Estimated by a model fitted to DFT

According to ML-predicted HSE06, Ni interstitial, q = 0 in ZrO2 (tetragonal) has an activation energy for migration of 1.23 eV.